Estimated by a model fitted to DFT

{"compound": "α-Al₂O₃", "system": "nearest-neighbor In_Al–Niᵢ pair", "method": "ML-estimated HSE06", "remark": "shallow levels aren't counted", "(+2/+1) double donor level above the valence band [eV]": 2.78}
{"compound": "wurtzite GaN", "space_group": "P63mc", "system": "Zr on Ga's site next to interstitial C", "method": "ML-HSE06", "remark": "shallow levels aren't counted", "(+2/+1) double donor level above the valence band [eV]": 1.2}
{"compound": "monoclinic HfO₂", "system": "nearest-neighbor La_Hf–Naᵢ pair", "method": "estimated HSE06", "remark": "shallow levels aren't counted", "(+1/0) donor level above the valence band [eV]": 0.59}